- interface of β-Al1.5In0.5O3 with β-AlGaO3, pseudomorphic on β-Al1.5Ga0.5O3(010): an ML model of a dielectric-dependent hybrid with spin–orbit coupling (remark: this method failed a lab check) barrier height for electrons going from the first layer to the second layer 0.44 eV
- interface of β-Al0.5In0.25Ga1.25O3 with β-Al1.5In0.5O3, pseudomorphic on β-Al0.75In0.25GaO3(001): an ML model of a dielectric-dependent hybrid with spin–orbit coupling (remark: this method failed a lab check) barrier height for electrons going from the first layer to the second layer 0.60 eV
- interface of β-Ga2O3 with β-Al1.25Ga0.75O3, pseudomorphic on β-Al1.5Ga0.5O3(001): an ML model of a dielectric-dependent hybrid with spin–orbit coupling (remark: this method failed a lab check) barrier height for electrons going from the first layer to the second layer 1.25 eV
- interface of β-Al0.5In0.5GaO3 with β-Al0.5Ga1.5O3, pseudomorphic on β-Al0.25In0.25Ga1.5O3(010): an ML model of a dielectric-dependent hybrid with spin–orbit coupling (remark: this method failed a lab check) barrier height for electrons going from the first layer to the second layer 0.52 eV